Machine-learning estimates, not calculations

Q: What does estimated r2SCAN+rVV10 give for a film of TaN(10-10) [P-6m2] on VB2(10-12)?
A: The ideal work of separation (W_sep) is 3.56 J/m^2.